Machine-learning estimates, not calculations

We ran estimated HSE06 on gallium at a carbon site next to oxygen at a silicon site in 4H-SiC and found that its charge-conserving binding energy for Ga_C(0) + O_Si(+2) → Ga_C–O_Si(+2) is 2.49 eV.

We ran estimated HSE06 on the first-neighbour pair formed by N occupying one O site and Sc occupying one Hf site in monoclinic HfO2 in P21/c and found that its stabilization energy of the pair in N_O(+4) + Sc_Hf(0) → N_O–Sc_Hf(+4) is 1.66 eV.

We ran surrogate HSE06 on the 1NN complex of Sc occupying one Si site with an empty O lattice site in α-quartz SiO2 and found that its binding energy of the +1 complex is 3.88 eV.

When Al on Hf's site next to B on Zr's site in HfZrO4 in Pc (an ordered alloy) is calculated with estimated HSE06, the binding energy (positive if they attract) (Al_Hf(0) + B_Zr(0) → Al_Hf–B_Zr(0)) is 1.16 eV.

When a single Na interstitial with Ti occupying one In site as its nearest neighbour in bixbyite In2O3 in Ia-3 is calculated with ML-predicted HSE06, the reaction energy gain for Ti_In(+1) + Na_i(+1) → Ti_In–Na_i(+2) is -0.21 eV.

When a H atom at an interstitial site beside an extra, interstitial C atom in alpha-GaN is calculated with estimated HSE06, the association energy for C_i(-1) + H_i(+1) → C_i–H_i(0) is 2.42 eV.